These calculated values have been blurred a little, so none is exact.

The segregation energy at the most favorable site for gallium in gold at 650 K, according to approximate r2SCAN, is -0.4 eV.
Property: segregation energy at the most favorable site; system: Sc in hcp Co at 850 K; approximate r2SCAN value: about -0.5 eV.
Within approximate r2SCAN, the segregation energy at the most favorable site for hafnium in aluminum at 650 K comes to -0.74 eV.
According to approximate r2SCAN, the segregation energy at the most favorable site for silver in platinum at 500 K equals -0.69 eV.
Method: approximate r2SCAN; property: segregation energy at the most favorable site; structure: hydrogen in palladium at 550 K; value: -0.49 eV.
With approximate r2SCAN, the segregation energy at the most favorable site for cobalt in titanium at 500 K is -1.1 eV.
Method: approximate r2SCAN; property: segregation energy at the most favorable site; structure: cadmium in tungsten at 550 K; value: -1.6 eV.
The segregation energy at the most favorable site for iridium in molybdenum at 550 K, according to approximate r2SCAN, is -1.5 eV.
With the approximate r2SCAN functional, the segregation energy at the most favorable site for palladium in aluminum at 650 K works out to -0.3 eV.
Approximate r2SCAN | iodine in silver at 850 K | segregation energy at the most favorable site | about -0.99 eV
System: carbon in silver at 750 K; functional: approximate r2SCAN; segregation energy at the most favorable site: about -0.51 eV.
As for Pt in Ir at 450 K, the segregation energy at the most favorable site with approximate r2SCAN comes out at -0.6 eV.
Going by approximate r2SCAN, the segregation energy at the most favorable site for chlorine in ruthenium at 400 K should be about -1.93 eV.
For platinum in tungsten at 800 K, approximate r2SCAN gives the segregation energy at the most favorable site as -2.14 eV.
